ML estimates for materials that may not exist:

formula, symmetry, system, method, work function [eV]
LaSn₂ (021) surface, #65, -, ML-RPBE, 3.65
Sc₂BiO (0001) surface, #166, -, ML-DFT-r2SCAN, 4.08
La2ScGe3, C2/c, (13-3) surface, ML-DFT-r2SCAN, 3.33
Hf₅B₂ (100) surface, #12, -, ML-DFT-r2SCAN, 3.65
CaRh₃Si₂ (101̄1) surface, #191, -, ML-DFT-r2SCAN, 4.22
HfMgSb (001) surface, #129, -, ML-r2SCAN+rVV10, 3.53
YPt2In5, Immm, (103) surface, ML-DFT-r2SCAN, 4.14
Ni₂AuSb (110) surface, #216, -, ML-r2SCAN+rVV10, 4.83